# Surrogate-model predictions for known or invented materials (not calculations)

Q: What does ML-HSE06+SOC give for In0.5625Ga0.4375As0.5625P0.4375/In0.125Ga0.875As on GaAs(001) (remark: this method failed a lab check)?
A: The electron barrier from the first layer into the second is 0.04 eV.

Task: estimate the ML-HSE06+SOC result for the interface of InGaSb (In fraction 0.3125) with In₀.₀₆₂₅Al₀.₅Ga₀.₄₃₇₅As₀.₈₁₂₅P₀.₁₈₇₅, (001) orientation, at the in-plane lattice constant of GaSb (remark: this method failed a lab check).
Answer: electron barrier from the first layer into the second -0.13 eV

Task: estimate the ML-HSE06+SOC result for the interface of In₀.₁₈₇₅Al₀.₁₂₅Ga₀.₆₈₇₅As₀.₉₃₇₅P₀.₀₆₂₅ with AlAsP (P fraction 0.1875), (001) orientation, at the in-plane lattice constant of GaAs (remark: this method failed a lab check).
Answer: electron barrier from the first layer into the second 0.04 eV

Q: What does ML-HSE06+SOC give for the interface of In₀.₀₆₂₅Al₀.₉₃₇₅As₀.₂₅Sb₀.₇₅ with In₀.₆₂₅Ga₀.₃₇₅As₀.₆₈₇₅Sb₀.₃₁₂₅, (110) orientation, at the in-plane lattice constant of GaSb (remark: this method failed a lab check)?
A: The electron barrier from the first layer into the second is -1.20 eV.

Task: estimate the ML-HSE06+SOC result for the interface of ZnSeTe (Te fraction 0.25) with InAlP (In fraction 0.5625), (110) orientation, at the in-plane lattice constant of GaAs₀.₆₈₇₅Sb₀.₃₁₂₅ (remark: this method failed a lab check).
Answer: electron barrier from the first layer into the second 0.18 eV

Task: estimate the ML-HSE06+SOC result for In0.3125Ga0.6875As0.5625P0.4375/In0.375Ga0.625As0.9375Sb0.0625 on Ge(110) (remark: this method failed a lab check).
Answer: electron barrier from the first layer into the second -0.27 eV

Task: estimate the ML-HSE06+SOC result for Zn0.75Mg0.25Se/In0.125Al0.875As0.6875P0.3125 on GaP(001) (remark: this method failed a lab check).
Answer: electron barrier from the first layer into the second -0.23 eV

Q: What does ML-HSE06+SOC give for the interface of ZnCdSe (Zn fraction 0.4375) with Cd₀.₁₂₅Mg₀.₈₇₅S₀.₉₃₇₅Se₀.₀₆₂₅, (001) orientation, at the in-plane lattice constant of GaAs (remark: this method failed a lab check)?
A: The electron barrier from the first layer into the second is 0.91 eV.